Estimates from a network trained on simulations for known or invented materials (not simulated directly).

Task: estimate the ML-DFT-HSE06 result for CoMgO4 (space group I-4).
Answer: energy of formation -1.04 eV per atom

Q: What does ML-HSE06+SOC give for AlSb/In0.6875Al0.3125As on AlSb(001) (remark: this method failed a lab check)?
A: The hole barrier from the first layer into the second is 0.16 eV.